Surrogate-model predictions

{"compound": "Fm-3m Cs2TeCl6(100) on Fm-3m CaO(100)", "method": "estimated r²SCAN+rVV10", "work of separation per unit area [J m⁻²]": 0.21}